Mg8 Mn3 O11 (R-3m, rhombohedral) (at 300 K) was studied in ML-r2SCAN+U, where its lattice thermal conductivity at a grain size of 100 nm equals 8.7 W/m-K.